Surrogate-model predictions

4H-SiC (P63mc), Mg on C's site next to Zr on Si's site
functional: ML-estimated HSE06
binding energy of the complex for (Mg_C-Zr_Si)[+2] from Mg_C[+2] + Zr_Si[0] (positive means attraction): 0.98 eV